Surrogate-model predictions

[estimated HSE] hafnium dioxide (HfO2) (space group Pca2_1, #29), Re_Hf-V_Hf pair: binding energy (positive if they attract) (between neutral defects) = 4.44 eV
[ML-HSE] 4H-carborundum, Cl_C-Cl_C pair: binding energy (positive if they attract) (Fermi level at the valence band's top) = -3.21 eV